{"formula": "CsLiThO3", "sg": "P21/m", "xc": "ML-r²SCAN", "electron band mass [m₀]": 0.73}
{"formula": "Ti2Cu3 on β-Ga2O3(-201)", "xc": "ML-r²SCAN with HSE06 band edges", "remark": "this method failed a lab check", "electron Schottky barrier [eV]": -0.20}
{"formula": "Ca9La9Al7Si7O47", "sg": "P1", "xc": "ML-r²SCAN and HSE06", "clamped-ion dielectric permittivity ε(∞)": 3.54}
{"formula": "SrMn2 (110)", "sg": "Cmcm", "xc": "ML-r²SCAN", "E_vac − EF [eV]": 2.48}
{"formula": "Dy2Se3", "sg": "P-3m1", "case": "neutral missing Se atom (v(Se)), at the Se-rich extreme", "xc": "ML-r²SCAN", "formation energy E_f [eV]": 4.44}
{"formula": "Pb3Pt/amorphous Al2O3 stack", "xc": "ML-r²SCAN", "remark": "a learned potential made the glass; this method failed a lab check", "WF_eff [eV]": 4.06}
{"formula": "a-Co–Ta–Hf (78 at.% Co, 14 at.% Ta and 8 at.% Hf)", "xc": "ML-r²SCAN", "remark": "a learned potential made the glass", "energy of formation ΔEf [eV per atom]": 0.02}
{"formula": "Pd2O(SO4)", "sg": "I-42d", "case": "(001) surface", "xc": "an ML model of the study of adsorption in HSE06 (starting from r²SCAN's structures)", "hydrogen adsorption energy calculated with the HSE06 hybrid functional [eV]": -1.15}
{"formula": "amorphous SiO2/HfO2 with an oxide layer of 75% Ta and 25% Pm", "xc": "ML-r²SCAN", "remark": "a learned potential made the glass; this method failed a lab check; the HfO2 is largely crystalline", "ΔVt [V]": -0.214}
{"formula": "AgGaTe2", "sg": "I-42d", "case": "Ag migration by the interstitial mechanism, charge: 1, path: the easiest", "xc": "ML-r²SCAN+rVV10 on a learned potential's paths", "E_mig [eV]": 0.13}
{"formula": "Lu2S3", "sg": "Fddd", "case": "Lu(i) diffusion, ion charge: 3, path: the easiest", "xc": "ML-HSE06 on a learned potential's paths", "E_mig [eV]": 2.17}
{"formula": "ScWIr6", "sg": "P4/mmm", "xc": "ML-r²SCAN", "r2SCAN plasma frequency [eV]": 5.27}